Estimated by a model fitted to DFT

| formula | symmetry | case | theory | remark | result |
|---|---|---|---|---|---|
| rock-salt MgO | - | interstitial Fe and Ge on the Mg sublattice on neighbouring sites | ML-predicted HSE06 | shallow levels aren't counted | ε(+3/+2) above the valence band maximum 3.55 eV |
| 4H-SiC | - | Te at a site normally held by C and a single Zn atom replacing Si on neighbouring sites | ML-HSE06 | shallow levels aren't counted | transition level above valence band (+1/0) 0.27 eV |
| monoclinic HfO2 | - | nearest-neighbour pair of substitutional In on the Hf site and the P_O substitutional defect | ML-estimated HSE06 | - | binding energy when E_F lies at the host's own trapped hole's level 1.36 eV |
| rutile GeO2 | - | Na on Ge's site next to a vacancy of Ge | ML-estimated HSE06 | - | pair binding energy for a Fermi level at the conduction band's bottom -3.15 eV |
| wurtzite AlN | P63mc | Se_N-Y_Al complex | ML-HSE06 | - | binding energy (positive if they attract) (Se_N(+1) + Y_Al(0) → Se_N–Y_Al(+1)) -0.02 eV |
| c-In2O3 | - | interstitial Ni atom in the first coordination shell of Sc on the In sublattice | ML-predicted HSE06 | - | binding energy (positive if they attract) (Sc_In(0) + Ni_i(+2) → Sc_In–Ni_i(+2)) 0.25 eV |
| zinc-blende InP | F-43m | Cd on In's site next to Ge on In's site | estimated HSE06 | - | neutral complex dissociation energy 1.67 eV |
| SiGe, ordered as zinc blende (the real alloy is random) | - | interstitial K next to interstitial Na | ML-estimated HSE06 | - | binding energy (positive if they attract) (K_i(+1) + Na_i(+1) + 2 e⁻ → K_i–Na_i(0)) 0.09 eV |
| monoclinic ZrO2 | P21/c | one P atom in place of a host O atom and the Mg_Zr substitutional defect on neighbouring sites | ML-estimated HSE06 | - | binding energy (positive if they attract) (Fermi level at the host's own trapped hole's level) 1.97 eV |
| wurtzite ZnO | - | nearest-neighbour configuration of the Nb_Zn substitutional defect and the Nb-on-Zn substitution | surrogate HSE06 | shallow levels aren't counted | energy of the +5/+4 transition below the conduction band bottom 1.78 eV |
| CuAu-type InGaAs2 | - | 1NN complex of C on the As sublattice with substitutional Li on the In site, an ordered alloy | surrogate HSE06 | - | binding energy (positive if they attract) (C_As(-1) + Li_In(0) + h⁺ → C_As–Li_In(0)) 0.12 eV |
| diamond-cubic Ge | - | Pt at a site normally held by Ge adjacent to Sn on the Ge sublattice | ML-HSE06 | - | binding energy (Fermi level at the valence band's top) 0.14 eV |